Neural-network predictions for real and hypothetical materials (not calculations)

With ML-r²SCAN+rVV10, we obtain for monolayer BiOI on TaN(100) a work of separation without relaxation of 0.85 J/m².